Crystal; Symmetry; Method; Direction-averaged linear expansion coefficient αL(300 K) computed with the r2SCAN functional [ppm/°C]
Pt₄Mn; I4/m, #87; ML-r2SCAN, quasi-harmonic to first order; 10.0
Ag₃Mg; I4/mmm, #139; ML-r2SCAN, quasi-harmonic to first order; 20.0